Calculated results with some random noise added

Calculations on the (F_i + Ga_Si) complex in 4H-SiC with approximate DFT-HSE06 (remark: at or just beyond a band edge in HSE06) yield a transition level above valence band (+1/0) of -0.22 eV.

Calculations on the (Mg_Al + Hf_Al) complex in alpha-Al2O3 with approximate DFT-HSE06 yield a binding energy (positive if they attract) (Hf_Al(+1) + Mg_Al(0) → Hf_Al–Mg_Al(+1)) of 0.47 eV.

Calculations on Mn_i diffusion in Si (Fd-3m) (diamond-cubic, net charge 0, unpaired electrons: 3) with approximate DFT-HSE06 (remark: The lowest form's or the saddle's largest moves, in the smaller cell and then in HSE06, add up to over 0.8 Å, so HSE06's value is less sure) yield a migration barrier (in all three dimensions) of 0.52 eV.

With approximate DFT-HSE06, we obtain for the (V_O + F_O) complex in baddeleyite-type HfO2 a binding energy (positive if they attract) (F_O(+1) + v_O(0) → F_O–v_O(+1)) of -0.02 eV.